# Learned estimates of DFT results for known or invented materials (not simulated directly)

With ML-HSE06, we obtain for orthorhombic CsCuZrSe3 (space group Cmcm, #63) an estimated band gap of 1.0 eV.
With ML-HSE06, we obtain for Ti2GeO5 (space group Pca21) an estimated band gap of 2.5 eV.